Machine-learning estimates, not calculations

Within ML-estimated r2SCAN+rVV10, Pnma HfSi(001) on I41/amd Mo2N(100) is found to have an interface separation energy of 2.96 J m-2.

a Pt2B (0001) (P63/mmc)/YSi2 (10-11) (P6/mmm) junction was studied in ML-estimated r2SCAN+rVV10, where its interface separation energy equals 2.99 J m-2.

Li (110) deposited on Ni2Si (210) was studied in ML-estimated r2SCAN+rVV10 (remark: this method has passed no lab check, and failed one on pairs that react), where its work of interfacial separation per unit area equals 2.35 J m-2.

Within ML-estimated r2SCAN+rVV10, a CoSi (110) (P213)/Rh (110) (Fm-3m) junction is found to have an interface separation energy of 4.71 J m-2.

Within ML-estimated r2SCAN+rVV10, a Ru (10-11) (P63/mmc)/Zn (0001) (P63/mmc) junction is found to have an interface separation energy of 3.8 J m-2.

Cd(0001) on YAlO3(001) (orthorhombic perovskite structure) was studied in ML-estimated r2SCAN+rVV10 (remark: this method failed a lab check: a work of adhesion's change between two substrates), where its work of interfacial separation per unit area equals 0.63 J m-2.

Na (110) deposited on SrHfO3 (001) was studied in ML-estimated r2SCAN+rVV10 (remark: this method failed a lab check: a work of adhesion's change between two substrates), where its work of interfacial separation per unit area equals 0.71 J m-2.

a Sc2C (01-11) (P-3m1)/SnO2 (110) (P42/mnm) junction was studied in ML-estimated r2SCAN+rVV10 (remark: this method failed a lab check: work of separation), where its interface separation energy equals 3.35 J m-2.

a Zr (10-10) (P63/mmc)/SrHg (100) (Pm-3m) junction was studied in ML-estimated r2SCAN+rVV10, where its interface separation energy equals 2.23 J m-2.

Within ML-estimated r2SCAN+rVV10, a PrScO3 (001) (Pnma)/MoSe2 (0001) (P63/mmc) junction is found to have an interface separation energy of 0.56 J m-2.

Within ML-estimated r2SCAN+rVV10, Ag (001) deposited on Ni2B (101) (remark: this method has passed no lab check, and failed one on pairs that react) is found to have a work of interfacial separation per unit area of 2.69 J m-2.

a Cr (110) (Im-3m)/Dy2O3 (110) (Ia-3) junction was studied in ML-estimated r2SCAN+rVV10 (remark: this method failed a lab check: work of separation), where its interface separation energy equals 2.03 J m-2.

Within ML-estimated r2SCAN+rVV10, an YRh2 (100) (Fd-3m)/Li2CeP2 (0001) (P-3m1) junction (remark: this method failed a lab check: work of separation) is found to have an interface separation energy of 1.99 J m-2.

a TiRu (111) (Pm-3m)/W (110) (Im-3m) junction was studied in ML-estimated r2SCAN+rVV10, where its interface separation energy equals 4.95 J m-2.

Within ML-estimated r2SCAN+rVV10, a HfB2 (0001) (P6/mmm)/TiAl3 (001) (I4/mmm) junction is found to have an interface separation energy of 5.26 J m-2.

a TaNi2 (001) (I4/mmm)/LaMg2 (100) (Fd-3m) junction was studied in ML-estimated r2SCAN+rVV10, where its interface separation energy equals 3.29 J m-2.

a HfGeTe4 (010) (Cmc21)/ZnGeAs2 (110) (I-42d) junction was studied in ML-estimated r2SCAN+rVV10, where its interface separation energy equals 0.32 J m-2.

a Pt2Ge (10-10) (P-62m)/PaN (100) (Fm-3m) junction was studied in ML-estimated r2SCAN+rVV10, where its interface separation energy equals 3.43 J m-2.

an Os (10-11) (P63/mmc)/TaAs (101) (I41md) junction was studied in ML-estimated r2SCAN+rVV10, where its interface separation energy equals 4.6 J m-2.

Pnma Ni2Ge(001) on F-43m LiAlGe(110) was studied in ML-estimated r2SCAN+rVV10 (remark: this method failed a lab check: work of separation), where its interface separation energy equals 2.44 J m-2.

Within ML-estimated r2SCAN+rVV10, Pm-3n Mo3Si(110) on I4/mmm MoSi2(001) is found to have an interface separation energy of 4.74 J m-2.

Within ML-estimated r2SCAN+rVV10, I4/mmm Y2BiO2(001) on Pnma CaZrO3(100) (remark: this method failed a lab check: work of separation) is found to have an interface separation energy of 1.53 J m-2.

Within ML-estimated r2SCAN+rVV10, a NbIr (101) (P4/mmm)/CaSnO3 (10-14) (R-3) junction (remark: this method failed a lab check: work of separation) is found to have an interface separation energy of 2.07 J m-2.

a Ni2In3 (10-10) (P-3m1)/Er2O2Se (0001) (P-3m1) junction was studied in ML-estimated r2SCAN+rVV10 (remark: this method failed a lab check: work of separation), where its interface separation energy equals 0.96 J m-2.